{"compound": "(010) monoclinic Be8Zn2Na3B3O16 surface", "space_group": "Pc, #7", "method": "ML-r²SCAN", "ionization energy [eV]": 5.6}
{"compound": "monoclinic C6H18SSi2", "space_group": "C2/c, #15", "method": "ML-r2SCAN+rVV10", "predicted Eg [eV]": 4.9}
{"compound": "Cd28O5S23", "space_group": "P-4m2", "method": "ML-r2SCAN+rVV10", "compression modulus [GPa]": 69}
{"compound": "a-Hf-Ta-Y-O (cation ratio Hf:Ta:Y = 66:25:9)", "method": "ML-r2SCAN+rVV10", "remark": "a learned potential made the glass", "Young's modulus of elasticity [GPa]": 134}
{"compound": "1L-MoS2 contacted by Cu3Au(111)", "method": "ML-r2SCAN+rVV10", "work of adhesion W_adh for rigid separation [J m-2]": 0.8}
{"compound": "Ca2Zn3Se5", "space_group": "C2", "system": "(100) surface", "method": "ML-r²SCAN", "surface energy [J m-2]": 0.4}
{"compound": "Nb2Se/Ge(111) contact", "method": "ML-r2SCAN with HSE06 band edges", "remark": "this method failed a lab check", "electron injection barrier [eV]": 0.6}
{"compound": "InSnSe3 bilayer", "method": "ML-r2SCAN+rVV10", "remark": "this method failed a lab check", "work of separation W_sep [J m-2]": 0.30}
{"compound": "SnCdAg2SeS3", "space_group": "Cm, monoclinic", "system": "Sm-for-Ag substitution", "method": "an ML model of the study of a defect (r2SCAN+rVV10, against HSE06's band edges)", "remark": "further charges may be stable", "E_f(defect) at EF = (EV + EC)/2 for the most favorable chemical potentials [eV]": 2.0}
{"compound": "hexagonal Hf2ScAuN2", "space_group": "P6_3/mmc, #194", "system": "paired Sc-on-Hf and Hf-on-Sc antisites, charge: 0", "method": "ML-r²SCAN", "formation energy of a close antisite pair [eV]": 0.1}
{"compound": "HfMnAs2", "space_group": "P-3m1", "method": "ML-GGA-PBEsol", "compression modulus [GPa]": 115}
{"compound": "IrSi on CdS(000-1)", "method": "ML-r²SCAN", "interfacial energy [J m-2]": 1.5}
{"compound": "tetragonal FePt(101) on orthorhombic SrCaGe(001)", "method": "ML-r2SCAN+rVV10", "remark": "this method failed a lab check", "W_sep [J m-2]": 2.0}
{"compound": "cubic Ta3Al2C(100)/cubic GaAs(111)B contact", "method": "ML-r2SCAN+rVV10 with HSE06 band edges", "remark": "this method failed a lab check", "electron injection barrier [eV]": 0.8}
{"compound": "Rb2PuO2Br4", "space_group": "C2/m", "method": "ML-HSE", "predicted Eg [eV]": 2.3}
{"compound": "orthorhombic GaYS3", "space_group": "Pnnm, #58", "method": "ML-r2SCAN+rVV10", "ΔEf [eV atom⁻¹]": -1.6}
{"compound": "monoclinic K3BiP2O8", "space_group": "P2_1/m, #11", "system": "K vacancy hopping, ion charge: 3, path: the easiest", "method": "ML-HSE06 on a learned potential's paths", "barrier height for migration [eV]": 0.7}
{"compound": "ScGa/BeTe(001) contact", "method": "ML-r²SCAN", "interfacial energy [J m-2]": -0.2}
{"compound": "orthorhombic Sc2Te3(001)/cubic C(100) interface", "method": "ML-r2SCAN+rVV10 with HSE06 band edges", "valence-band offset (Sc2Te3 minus C) [eV]": 1.2}
{"compound": "SrS2O7", "space_group": "P-1", "method": "ML-r²SCAN", "remark": "without LO-TO splitting", "highest phonon wavenumber at q = 0 (without LO–TO splitting) [cm^-1]": 1343}
{"compound": "cubic NiYSb", "space_group": "F-43m, #216", "system": "Sn_Sb", "method": "ML-HSE", "remark": "further charges may be stable", "(-/0) charge transition level above the VBM [eV]": 0.0}
{"compound": "AgMg(110) on HfC(110) (rock salt structure)", "method": "ML-r2SCAN+rVV10", "remark": "this method failed a lab check", "W_sep [J m-2]": 3.0}
{"compound": "amorphous Cu90Sc10", "method": "ML-r²SCAN", "remark": "a learned potential made the glass", "density [g/cm³]": 7.9}
{"compound": "SiO2", "space_group": "P42/n", "system": "interstitial Li", "method": "an ML model of the study of a defect (r2SCAN, against HSE06's band edges)", "remark": "further charges may be stable", "E_f(defect) at EF = (EV + EC)/2 for the most favorable chemical potentials [eV]": -0.2}